Values estimated by a neural network for real and hypothetical materials (not calculations).

We ran ML-r²SCAN+rVV10 on orthorhombic Bi2SiS5 (space group #19) and found that its valence-band hole effective mass is 1.98 m_e.
When cubic Rb3SbO3 (space group #198) is calculated with ML-r²SCAN+rVV10, the valence-band hole effective mass is 11.3 m_e.
When orthorhombic KAuFeO3 (space group #63) is calculated with ML-r²SCAN+U, the valence-band hole effective mass is 2.31 m_e.
We ran ML-r²SCAN+rVV10 on Mg3BeH7I4N3 (space group I-42m) and found that its valence-band hole effective mass is 2.32 m_e.
We ran ML-r²SCAN+rVV10 on B6H16Br4Cu2N2 (space group P21/c) and found that its valence-band hole effective mass is 9.7 m_e.
We ran ML-r²SCAN on hexagonal BaYSi4N7 (space group #186) and found that its valence-band hole effective mass is 1.92 m_e.
When triclinic Li2SrSnTe4 (space group #1) is calculated with ML-r²SCAN, averaged at 300 K, over all directions, the mean hole effective mass mh* is 0.65 m_e.
When triclinic Ti4Sn14IrSbO40 (space group #2) is calculated with ML-r²SCAN, the valence-band hole effective mass is 7.5 m_e.
When triclinic Ca3Mg4V2O9 (space group #2) is calculated with ML-r²SCAN, the valence-band hole effective mass is 12.0 m_e.
We ran ML-r²SCAN+rVV10 on Cu8Cd4Sn3RuTe8Se8 (space group Imm2) and found that its valence-band hole effective mass is 0.79 m_e.
We ran ML-r²SCAN on orthorhombic BaVN2 (space group #64) and found that its valence-band hole effective mass is 1.58 m_e.
When orthorhombic NaHf2N3 (space group #71) is calculated with ML-r²SCAN, the valence-band hole effective mass is 0.63 m_e.
When Li2AlNbO4 (space group P63/mmc) is calculated with ML-r²SCAN, the valence-band hole effective mass is 0.96 m_e.
We ran ML-r²SCAN on RaHfF6 (space group R-3m) and found that its valence-band hole effective mass is 3.5 m_e.
When monoclinic BaSiAs2 (space group #14) is calculated with ML-r²SCAN, the valence-band hole effective mass is 0.60 m_e.
When hexagonal KTi2Se3 (space group #194) is calculated with ML-HSE06 with spin–orbit coupling, the valence-band hole effective mass is 1.90 m_e.